Machine-learning estimates for possibly hypothetical materials (not first-principles results).

ordered CdSn0.5Si0.5P2 (I-4), U_Si / ML-r2SCAN with HSE06 band edges (remark: further charges may be stable) / (+1/0) donor level above the valence band 0.29 eV
ordered Hf0.25Ti0.75O2 (P-1), H_i / ML-r2SCAN with HSE06 band edges (remark: further charges may be stable) / (+1/0) donor level above the valence band 3.47 eV
TaRbN2 (Fd-3m), N_i / ML-HSE06 (remark: further charges may be stable) / (+1/0) donor level above the valence band 0.78 eV
GeAs2Se4 (R-3m), Se on As's site / ML-r2SCAN with HSE06 band edges (remark: further charges may be stable) / (+1/0) donor level above the valence band 0.33 eV
ZnPS (P21/c), F on S's site / ML-r2SCAN with HSE06 band edges (remark: further charges may be stable) / (+1/0) donor level above the valence band 0.99 eV
InAgS2 (I-42d), Co_S / ML-HSE06 (remark: further charges may be stable) / (+1/0) donor level above the valence band 0.77 eV
CaPbTeO6 (P312), interstitial H / ML-HSE06 (remark: further charges may be stable) / (+1/0) donor level above the valence band 3.05 eV
InSeO4H (P-1), Cl_O / ML-HSE06 (remark: further charges may be stable) / (+1/0) donor level above the valence band 3.18 eV
AuAsO4 (C2/c), F_O / ML-HSE06 (remark: further charges may be stable) / (+1/0) donor level above the valence band 1.86 eV
GaAs (F-43m), Fe_Ga / ML-HSE06 (remark: further charges may be stable) / (+1/0) donor level above the valence band 0.01 eV
BaCO3 (R-3), H_i / ML-DD-RSH-CAM (remark: further charges may be stable) / (+1/0) donor level above the valence band 5.25 eV
Zn2TaN3 (Cmc21), Ni on Zn's site / ML-HSE06 (remark: further charges may be stable) / (+1/0) donor level above the valence band 0.72 eV
Pt2PdMgO6 (Cmmm), vanadium dopant on a Mg site / ML-DD-RSH-CAM (remark: further charges may be stable) / (+1/0) donor level above the valence band 1.51 eV
Lu2GeO5 (C2/c), interstitial Lu / ML-HSE06 (remark: further charges may be stable) / (+1/0) donor level above the valence band 4.90 eV
Rb2BeSiN6 (P2221), Si on Be's site / ML-DD-RSH-CAM (remark: further charges may be stable) / (+1/0) donor level above the valence band 3.23 eV
CdCsCl3 (Pnma), Cl_i / ML-r2SCAN+rVV10 with HSE06 band edges (remark: further charges may be stable) / (+1/0) donor level above the valence band 1.87 eV